Machine-learning estimates, not calculations

compound  theory  remark  ideal work of separation [J m⁻²]
cubic Ir(111)/orthorhombic Pd7Se4(010) stack  ML-r2SCAN+rVV10  -  2.82
L21 Co2FeAl(110)/α-Mg3Sb2(0001) stack  ML-r2SCAN+rVV10  this method failed a lab check: work of separation  1.66
trigonal Ti3O(0001)/cubic HfRu(110) stack  ML-r2SCAN+rVV10  -  4.51
Immm LiC(101) on I4/mmm Sr2TiO4(001)  ML-r2SCAN+rVV10  -  1.11
tetragonal Nb5Si3(100)/SiO2(110) (I-42d) stack  ML-r2SCAN+rVV10  this method failed a lab check: work of separation  2.22
CsCl-type LiTl(100)/tetragonal HfO2(100) stack  ML-r2SCAN+rVV10  this method failed a lab check: work of separation  1.77
cubic SrZrO3(100)/trigonal SrZn2P2(10-11) stack  ML-r2SCAN+rVV10  -  1.22
fcc Ag(100)/tetragonal Zr2Si(101) stack  ML-r2SCAN+rVV10  -  2.39
cubic K2Pt(111)/fluorite CaF2(111) stack  ML-r2SCAN+rVV10  -  0.27
cubic NbRuSb(110)/hexagonal GaS(0001) stack  ML-r2SCAN+rVV10  -  0.67
cubic SrHg(100)/pyrite-type RuTe2(100) stack  ML-r2SCAN+rVV10  this method failed a lab check: work of separation  1.5
Im-3m Fe(110) on I-42m NiSi3P4(102)  ML-r2SCAN+rVV10  this method failed a lab check: work of separation  3.54
AlB2-type YSi2(10-10)/monoclinic TaSb2(001) stack  ML-r2SCAN+rVV10  -  2.5
cubic MgAu(111)/hexagonal HfB2(10-11) stack  ML-r2SCAN+rVV10  -  2.36
C2/c BiO2(100) on Pnma LaGaO3(100)  ML-r2SCAN+rVV10  -  0.85
hexagonal Nb2GaC(0001)/cubic CdS(111)A stack  ML-r2SCAN+rVV10  this method failed a lab check: work of separation  3
P63/mmc Re(10-10) on P21/c La2SiO5(100)  ML-r2SCAN+rVV10  this method failed a lab check: work of separation  1.39
tetragonal MoO2(101)/tetragonal LaCuOSe(100) stack  ML-r2SCAN+rVV10  this method failed a lab check: work of separation  1.45
cubic ScPt3(111)/tetragonal YSi2(001) stack  ML-r2SCAN+rVV10  -  3.22
cubic VN(100)/rutile IrO2(110) stack  ML-r2SCAN+rVV10  -  2.62
trigonal Ti6O(0001)/trigonal CaI2(0001) stack  ML-r2SCAN+rVV10  this method failed a lab check: work of separation  0.36
bcc V(110)/hexagonal CdSe(0001)A stack  ML-r2SCAN+rVV10  this method failed a lab check: work of separation  2.48
hexagonal Cr2AlC(0001)/bcc Nb(110) stack  ML-r2SCAN+rVV10  -  5.14
hexagonal Sr(10-11)/orthorhombic MgGeN2(100) stack  ML-r2SCAN+rVV10  this method failed a lab check: work of separation  2.08
Fm-3m Au(110) on Pnnm CuSe2(010)  ML-r2SCAN+rVV10  -  1.15
Fd-3m SrPd2(111) on P63/mmc PdTe(0001)  ML-r2SCAN+rVV10  -  1.84
hcp Tl(10-10)/bcc Mo(100) stack  ML-r2SCAN+rVV10  -  2.55
orthorhombic ZrGe2(010)/cubic Cu3NbS4(100) stack  ML-r2SCAN+rVV10  this method failed a lab check: work of separation  1.5
hexagonal Co(10-11)/tetragonal Mo5Si3(110) stack  ML-r2SCAN+rVV10  -  4.31
cubic TmMg(100)/bcc Cr(100) stack  ML-r2SCAN+rVV10  -  2.45
fcc Ni(110)/rhombohedral NiS(11-20) stack  ML-r2SCAN+rVV10  -  2.97
Pnma HfSi(110) on P6/mmm TiB2(0001)  ML-r2SCAN+rVV10  -  4.13